Estimated by a model fitted to DFT

Q: What does surrogate r2SCAN+rVV10 give for rhombohedral RbSmO2(0001) covered by stannite Cu2CdSnTe4(103)?
A: The interfacial work of separation is 0.5 J/m2.

Task: estimate the surrogate r2SCAN+rVV10 result for F-43m ZnSe(110) on I-42d ZnGeAs2(110).
Answer: interfacial work of separation 1.3 J/m2

Task: estimate the surrogate r2SCAN+rVV10 result for cubic BaTe(100) covered by orthorhombic MgTi2O5(110).
Answer: interfacial work of separation 0.8 J/m2

Task: estimate the surrogate r2SCAN+rVV10 result for hexagonal BN(0001) covered by tetragonal Ba2OTe(001).
Answer: interfacial work of separation 0.3 J/m2